ML-r²SCAN predicts that As1 Ga1 Mg2 Nb2 Ni2 Pd2 (space group #187) (remark: probably metallic, and in good metals electrons carry most of the heat) has a κph,min of 0.97 W/(m·K).